Task: estimate the ML-r2SCAN+rVV10 result for Pm-3m TaIr3(111)/C2/c GdNbO4(22-1) (remark: this method failed a lab check).
Answer: interfacial work of separation 2.0 J/m^2

Q: What does ML-r2SCAN+rVV10 give for a bilayer of TaNiTe3 (remark: this method failed a lab check)?
A: The work of adhesion is 0.35 J/m^2.

Task: estimate the ML-r2SCAN+rVV10 result for UO2Br2·3H2O (P2_1/c, #14).
Answer: hole effective mass m_h* 7 m0

Q: What does ML-r²SCAN give for Nb2Cr3Si (P6_3/mmc, #194)?
A: The electrical resistivity at 300 K is 37 micro-ohm cm.

Task: estimate the ML-r2SCAN+rVV10 result for Pd(001) on NiSi(111) (MnP structure) (remark: this method failed a lab check).
Answer: interfacial work of separation 4.2 J/m^2

Q: What does ML-r²SCAN give for MgZn17In (R3m)?
A: The modulus of rigidity is 30 GPa.

Q: What does ML-r²SCAN give for the F impurity in Co at T = 600 K?
A: The ΔG_seg (bulk → GB) is -1.3 eV.

Task: estimate the ML-r²SCAN result for CrGa3Ag2SnRh (P2_1/m, #11).
Answer: estimated energy gap 0.0 eV

Q: What does ML-r2SCAN with HSE06's shift give for a-Ge45Se31Te24 (remark: a learned potential made the glass; this method failed a lab check)?
A: The estimated Tauc band gap is 0.6 eV.

Q: What does ML-HSE06 + spin-orbit coupling give for Zn0.75Cd0.25S0.5Te0.5/Al0.625Ga0.375As0.6875P0.3125 on ZnSe(110) (remark: this method failed a lab check)?
A: The conduction band offset E_c(Al0.625Ga0.375As0.6875P0.3125) − E_c(Zn0.75Cd0.25S0.5Te0.5) is 0.1 eV.

Task: estimate the ML-r²SCAN result for Zr6MoIn (R-3, #148).
Answer: bulk elastic modulus 102 GPa

Task: estimate the ML-r²SCAN result for amorphous Sc44Si37Al19 oxide (remark: a learned potential made the glass).
Answer: ΔE_f -3.3 eV atom⁻¹

Task: estimate the ML model of the study of a defect (r2SCAN, against HSE06's band edges) result for the Pd_Al defect in ordered Ga0.875Al0.125As (F-43m, #216) (remark: further charges may be stable).
Answer: defect formation energy at mid-gap under the most favorable growth conditions 1.8 eV

Task: estimate the ML-r²SCAN result for Ta9TiRu7Rh6 (P4/mmm, #123).
Answer: electrical resistivity at 300 K 41 micro-ohm cm

Task: estimate the ML-r2SCAN+rVV10 result for a bilayer of MnAsTe3 (remark: this method failed a lab check).
Answer: work of adhesion 0.33 J/m^2

Q: What does ML-r2SCAN+rVV10 give for Ge2AsSe3 (P21/m) (remark: without LO-TO splitting)?
A: The maximum zone-center phonon frequency (no LO-TO splitting) is 283 1/cm.

Task: estimate the ML model of a learned potential result for a-Ge40Sb16Se44.
Answer: density 4.9 g cm⁻³

Q: What does ML-r²SCAN give for the largely disordered Al3Cd/a-ZrO2 interface, with 2 O/nm² at the interface (remark: a learned potential made the glass)?
A: The rigid work of separation is 2.8 J/m^2.

Task: estimate the ML-r²SCAN result for the (101) surface of ZrNb2Ga4 (I4/mmm).
Answer: r²SCAN adsorption energy of F -1.5 eV

Task: estimate the ML-r2SCAN+rVV10 with HSE06 band edges result for the Te_i defect in K3La2AcTe6 (C2/m, #12) (remark: further charges may be stable).
Answer: (1+/0) level relative to the valence band maximum 0.4 eV

Task: estimate the ML-r²SCAN result for Ba3Ag3MoAs3O15 (Fm-3m).
Answer: ΔH_f -1.8 eV atom⁻¹

Q: What does ML-r2SCAN+rVV10 with HSE06 band edges give for monolayer MoTe2 on Re(10-10) (remark: this method failed a lab check)?
A: The Schottky barrier to the conduction band is 0.7 eV.

Q: What does ML-r2SCAN+U give for Ca4VO5 (I4/m, #87) (remark: without LO-TO splitting)?
A: The maximum zone-center phonon frequency (no LO-TO splitting) is 465 1/cm.

Task: estimate the ML-r²SCAN result for the v_Ni (q = 0) defect in CaNiIn4 (Cmcm, #63) (nickel-rich environment).
Answer: formation energy E_f 0.7 eV